Estimates, from a fitted model

# ML-estimated band gap [eV]; ML-estimated volume per atom [Å^3]; ML-estimated Hill shear modulus [gigapascals]
K₂Nb₂CuNiTe₉ is 0.30, 29.9, 12.8
CrZnPO is 0.94, 12.93, 55
Tb6GdH2BrO14 is 3.90, 13.78, 51
GeMg4Se6 is 2.45, 23.9, 22.1
CsAl₀.₉₂In₀.₀₈S₃ is 2.99, 29.0, 8.7
Ba4Ga4Sn0.96Pb0.04Se12 is 2.17, 29.1, 17.3
Hg₂In₂Se₅ is 1.23, 27.9, 14.8
Be6Cd3P3N11 is 3.91, 9.44, 113
RbPbI₀.₅Br₂.₅ is 2.44, 37.2, 7.3
Na₀.₀₀₁₂Li₀.₁₁₈₈CoO₂ is 0.94, 10.47, 41.8
Ga₀.₀₁Sb₀.₉₉AsS₄ is 1.92, 24.1, 13.0
Tl₄Cd₃Sb₂As₈S₂₀ is 1.90, 24.5, 13.5
LuFe₀.₂Mn₀.₈O₃ is 1.28, 11.89, 70
Hg₅Ge₂Te₉ is 0.53, 31.5, 14.8
Dy₁.₉₂Er₀.₀₈O₃ is 5.08, 15.06, 66
CsAsZnSe3 is 1.95, 30.7, 10.0